Compound  Functional  Remark  Work of separation [J/m²]
TaN(001) (rock salt structure)–Pb(001) interface  ML-r2SCAN+rVV10  this method failed a lab check  1.21
Au(111) on WO3(001) (monoclinic tungsten trioxide structure)  ML-r2SCAN+rVV10  this method failed a lab check  0.44
PbO(001) (litharge type)–CuZn(110) interface  ML-r2SCAN+rVV10  this method failed a lab check  0.53
CaF$_{2}$(110) (fluorite type)–Zn(0001) interface  ML-r2SCAN+rVV10  this method failed a lab check  0.43
YTaO$_{4}$($\bar{1}$11) (M′-fergusonite type)–Fe(110) interface  ML-r2SCAN+rVV10  this method failed a lab check  1.42
TaN-terminated Ta$_{2}$N($\bar{1}$2$\bar{1}$1) (ε-Fe2N type)–Ru(0001) interface  ML-r2SCAN+rVV10  this method failed a lab check  4.96
MoB(110) (α-MoB type)–Tl(0001) interface  ML-r2SCAN+rVV10  this method failed a lab check  1.54
TaN-terminated TaN(10$\bar{1}$1) (tungsten carbide structure)–CuAu(101) interface  ML-r2SCAN+rVV10  this method failed a lab check  2.59
NbC(110) (rock salt type)–Au(001) interface  ML-r2SCAN+rVV10  this method failed a lab check  2.83
Y$_{2}$Si$_{2}$O$_{7}$(111) (thortveitite type)–Pt(001) interface  ML-r2SCAN+rVV10  this method failed a lab check  1.09
TiAl(101) on MgGa2O4(001) (spinel structure)  ML-r2SCAN+rVV10  this method failed a lab check  1.31
PbF$_{2}$(111) (fluorite type)–Al$_{3}$Sc(111) interface  ML-r2SCAN+rVV10  this method failed a lab check  0.90
W$_{2}$C(101) (ζ-Fe2N type)–Cd(0001) interface  ML-r2SCAN+rVV10  this method failed a lab check  2.19
Ti$_{5}$Si$_{3}$(10$\bar{1}$0) (Mn5Si3 type)–Au(111) interface  ML-r2SCAN+rVV10  this method failed a lab check  3.17
W-terminated WC(0001) (tungsten carbide type)–Cr(110) interface  ML-r2SCAN+rVV10  this method failed a lab check  5.04
Sr-terminated SrZrO$_{3}$(101) (orthorhombic perovskite type)–Tl(0001) interface  ML-r2SCAN+rVV10  this method failed a lab check  0.59
ZnAl$_{2}$O$_{4}$(001) (spinel type)–Ga(010) interface  ML-r2SCAN+rVV10  this method failed a lab check  0.63
V-terminated V$_{3}$Si(001) (A15 type)–CoAl(110) interface  ML-r2SCAN+rVV10  this method failed a lab check  4.00
Pb(111) on HfSiO4(100) (zircon structure)  ML-r2SCAN+rVV10  this method failed a lab check  0.44
TiO$_{2}$(110) (brookite structure)–La(111) interface  ML-r2SCAN+rVV10  this method failed a lab check  2.55
Al-terminated AlB$_{2}$(0001) (aluminium diboride type)–Au(111) interface  ML-r2SCAN+rVV10  this method failed a lab check  2.54
Li$_{3}$PO$_{4}$(110) (lithiophosphate type)–Pd(111) interface  ML-r2SCAN+rVV10  this method failed a lab check  0.66
NaTaO$_{3}$(001) (orthorhombic perovskite type)–RuAl(110) interface  ML-r2SCAN+rVV10  this method failed a lab check  1.26
B-terminated TaB$_{2}$(0001) (aluminium diboride type)–W(110) interface  ML-r2SCAN+rVV10  this method failed a lab check  5.20
Ni$_{2}$Si(100) (Co2Si type)–Zr(0001) interface  ML-r2SCAN+rVV10  this method failed a lab check  4.32
Au(111) on Sr2TiO4(001) (K2NiF4 structure)  ML-r2SCAN+rVV10  this method failed a lab check  0.82
NaTaO$_{3}$(001) (orthorhombic perovskite type)–Cr(110) interface  ML-r2SCAN+rVV10  this method failed a lab check  1.94
MoO$_{2}$($\bar{1}$01) (tugarinovite type)–Pb(111) interface  ML-r2SCAN+rVV10  this method failed a lab check  0.51
La-terminated La$_{2}$SiO$_{5}$(010) (X1 oxyorthosilicate type)–CuAu(101) interface  ML-r2SCAN+rVV10  this method failed a lab check  0.84
Mo(110) on Ni2Si(210) (Co2Si structure)  ML-r2SCAN+rVV10  this method failed a lab check  4.59
Au(001) on Ni2B(112) (CuAl2 structure)  ML-r2SCAN+rVV10  this method failed a lab check  2.99
Mo(110) on Ni2Si(100) (Co2Si structure)  ML-r2SCAN+rVV10  this method failed a lab check  4.44